Estimates for ideal, clean interfaces

## tetragonal iron platinum (101)/orthorhombic BaAg2 (011) stack
surrogate r2SCAN+rVV10 results
W_sep: 1.9 J/m²

## hexagonal AuSn (0001)/rhombohedral germanium telluride (11-20) stack
surrogate r2SCAN+rVV10 results
remark: this method failed a lab check: work of separation
W_sep: 1.1 J/m²